Estimates, from a fitted model

# ML-estimated Debye temperature [kelvin]; ML-estimated formation energy [eV/atom]; ML-estimated modulus of elasticity [GPa]
Nb2NiS4, 360, -1.08, 125
Y2GeRh3, 320, -0.88, 152
Mg0.4Ni0.6F2, 540, -2.88, 131
Rb2Te7, 140, -0.41, 23.4
AlO8Pt2V, 490, -1.65, 224
V0.61Ta0.39, 290, -0.09, 131
HfNbAl, 300, -0.34, 171
YInNi, 260, -0.54, 93
Ag3Zn2NbO6, 290, -1.47, 93
Ce4P9Rh8, 360, -1.15, 195
Nb3.26Al0.74, 310, -0.15, 142
CsP2Os2, 240, -0.46, 94
PrFe2, 240, -0.01, 78
EuNi3, 280, -0.24, 121
Se1.97S0.03Ir0.91, 250, -0.40, 121
Sc0.31Ti0.69Al3, 610, -0.42, 188
Pr(Sb3Co)4, 300, -0.27, 141
ScTi, 360, -0.08, 90
TbPd2Sb2, 200, -0.88, 73
Sr0.98Y0.02Zn2, 210, -0.22, 41.4
GaCuSi, 360, -0.07, 121
CeTlSi, 230, -0.53, 96
K0.2Rb0.8F, 240, -2.89, 35.4
LiSrPb, 200, -0.54, 45.9
rhombohedral Ti6Au (R-3, no. 148), 350, -0.17, 152
TiAs5, 330, -0.34, 119
HoSi2Pt2, 250, -1.07, 122
CeHgP2, 230, -0.83, 92
Sr2CeTa2GaN7, 400, -1.31, 201
SrPtP, 260, -1.17, 105
NdGaNi, 240, -0.58, 78
SrCu2As1.6Sb0.4, 230, -0.58, 68